Task: estimate the ML-r2SCAN result for PtTi in contact with a-HfO2 (remark: a learned potential made the glass; this method failed a lab check).
Answer: effective work function of the metal on the dielectric 3.8 eV

Task: estimate the ML-r²SCAN+rVV10 result for 1L WSe2 contacted by Sb(0001).
Answer: Wad (unrelaxed) 0.3 J/m^2